Values estimated by a neural network for possibly hypothetical materials (not simulated directly)

Compound & Space group & Method & Formation energy from the elements [eV per atom] \\
\hline
SrPdBa$_{3}$ & Pmmn & ML-DFT (r2SCAN) & -0.27 \\